Machine-learning estimates for known or invented materials (not simulated directly).

crystal & space group & functional & predicted energy band gap [eV] \\
\hline
C5H3N3O5 & No. 33 & ML-r2SCAN+rVV10 & 2.53 \\